Surrogate-model predictions

With estimated r²SCAN+rVV10, we obtain for CaTi$_2$O$_4$(001) [Cmcm]/V$_3$Sb(100) [Pm$\bar{3}$n] a work of interfacial separation of 2.33 J/m².
With estimated r²SCAN+rVV10, we obtain for Mg$_2$Sn(110) [Fm$\bar{3}$m]/SnO$_2$(110) [P4$_2$/mnm] a work of interfacial separation of 2.03 J/m².
Calculations on W(110) [Im$\bar{3}$m]/Ag$_3$PS$_4$(100) [Pmn2$_1$] with estimated r²SCAN+rVV10 (remark: this method failed a lab check: work of separation) yield a work of interfacial separation of 2.61 J/m².
Calculations on W$_2$B(001) [I4/mcm]/LaRu$_2$(100) [Fd$\bar{3}$m] with estimated r²SCAN+rVV10 yield a work of interfacial separation of 4.65 J/m².
With estimated r²SCAN+rVV10, we obtain for LaGa$_2$(10$\bar{1}$2) [P6/mmm]/Ni$_3$Se$_2$(10$\bar{1}$1) [R32] a work of interfacial separation of 2.45 J/m².
With estimated r²SCAN+rVV10, we obtain for Er(0001) [P6$_3$/mmc]/Al$_2$O$_3$(0001) [R$\bar{3}$c] (remark: this method failed a lab check: work of separation) a work of interfacial separation of 2.06 J/m².
With estimated r²SCAN+rVV10, we obtain for VNi$_3$(112) [I4/mmm]/Co(10$\bar{1}$0) [P6$_3$/mmc] a work of interfacial separation of 4.56 J/m².
With estimated r²SCAN+rVV10, we obtain for YbIn(110) [Pm$\bar{3}$m]/Cr(111) [Im$\bar{3}$m] a work of interfacial separation of 2.33 J/m².
Calculations on Ce(111) on MoSi2(101) (molybdenum disilicide structure) with estimated r²SCAN+rVV10 (remark: this method has passed no lab check, and failed one on pairs that react) yield a work of separation (WoS) of 3.28 J/m².
Calculations on CsCuO(100) [Cmcm]/InBO$_3$(10$\bar{1}$1) [R$\bar{3}$c] with estimated r²SCAN+rVV10 yield a work of interfacial separation of 1.29 J/m².
Calculations on Sb$_2$Te(0001) [P$\bar{3}$m1]/SrAgP(10$\bar{1}$2) [P6$_3$/mmc] with estimated r²SCAN+rVV10 (remark: this method failed a lab check: work of separation) yield a work of interfacial separation of 0.72 J/m².
Calculations on Ta$_2$GaC(0001) [P6$_3$/mmc]/ZrRh$_3$(110) [Pm$\bar{3}$m] with estimated r²SCAN+rVV10 yield a work of interfacial separation of 5.74 J/m².
With estimated r²SCAN+rVV10, we obtain for I4/mcm TiSb2(112) on I41/amd Mo2N(101) a work of interfacial separation of 3.12 J/m².
Calculations on Pd$_3$Sn(100) [Pm$\bar{3}$m]/LaInO$_3$(100) [Pnma] with estimated r²SCAN+rVV10 (remark: this method failed a lab check: work of separation) yield a work of interfacial separation of 1.6 J/m².
Calculations on Ag(110) [Fm$\bar{3}$m]/HoRh(100) [Pm$\bar{3}$m] with estimated r²SCAN+rVV10 yield a work of interfacial separation of 2.76 J/m².
With estimated r²SCAN+rVV10, we obtain for KDyS$_2$(10$\bar{1}$4) [R$\bar{3}$m]/As$_2$Se$_3$(010) [P2$_1$/c] a work of interfacial separation of 0.37 J/m².
Calculations on Nb$_2$Se(001) [C2/m]/PtAl(100) [P2$_1$3] with estimated r²SCAN+rVV10 yield a work of interfacial separation of 1.53 J/m².
Calculations on Zr$_5$Si$_3$(10$\bar{1}$0) [P6$_3$/mcm]/AgInS$_2$(110) [I$\bar{4}$2d] with estimated r²SCAN+rVV10 (remark: this method failed a lab check: work of separation) yield a work of interfacial separation of 2.71 J/m².
Calculations on Im-3m W(100) on Pm-3m Na3OCl(100) with estimated r²SCAN+rVV10 (remark: this method failed a lab check: work of separation) yield a work of interfacial separation of 2.38 J/m².
With estimated r²SCAN+rVV10, we obtain for V$_2$AlC(0001) [P6$_3$/mmc]/NbGa$_3$(101) [I4/mmm] a work of interfacial separation of 4.28 J/m².
Calculations on P(010) [Cmce]/Ag$_2$O$_3$(010) [Fdd2] with estimated r²SCAN+rVV10 yield a work of interfacial separation of 4.27 J/m².
With estimated r²SCAN+rVV10, we obtain for PrPt$_2$(100) [Fd$\bar{3}$m]/ZrC(100) [Fm$\bar{3}$m] a work of interfacial separation of 2.47 J/m².
Calculations on Ru(10$\bar{1}$0) [P6$_3$/mmc]/AgGaSe$_2$(110) [I$\bar{4}$2d] with estimated r²SCAN+rVV10 (remark: this method failed a lab check: work of separation) yield a work of interfacial separation of 2.47 J/m².
Calculations on MnGa(001) [P4/mmm]/ZrSi(010) [Cmcm] with estimated r²SCAN+rVV10 yield a work of interfacial separation of 3.21 J/m².
With estimated r²SCAN+rVV10, we obtain for Fm-3m Al(100) on Amm2 KNbO3(010) (remark: this method failed a lab check: work of separation) a work of interfacial separation of 1.02 J/m².
With estimated r²SCAN+rVV10, we obtain for F-43m SiGe(110) on R-3m CuInO2(11-20) a work of interfacial separation of 2.08 J/m².
With estimated r²SCAN+rVV10, we obtain for TaN(10$\bar{1}$0) [P$\bar{6}$2m]/AgGaSe$_2$(103) [I$\bar{4}$2d] (remark: this method failed a lab check: work of separation) a work of interfacial separation of 2.28 J/m².
With estimated r²SCAN+rVV10, we obtain for ScAl$_3$(100) [Pm$\bar{3}$m]/Pt$_2$Si(112) [I4/mmm] a work of interfacial separation of 3.42 J/m².
Calculations on CuAlO$_2$(01$\bar{1}$2) [R$\bar{3}$m]/RbYS$_2$(0001) [R$\bar{3}$m] with estimated r²SCAN+rVV10 yield a work of interfacial separation of 0.26 J/m².
With estimated r²SCAN+rVV10, we obtain for AlP(110) [F$\bar{4}$3m]/LiOH(001) [P4/nmm] a work of interfacial separation of 0.22 J/m².
Calculations on the Pb(001)/TiO$_2$(101) (anatase structure) interface with estimated r²SCAN+rVV10 (remark: this method failed a lab check: a work of adhesion's change between two substrates) yield a work of separation (WoS) of 0.44 J/m².
With estimated r²SCAN+rVV10, we obtain for P63/mmc NiSb(10-10) on P63/mmc Ru(10-10) a work of interfacial separation of 2.73 J/m².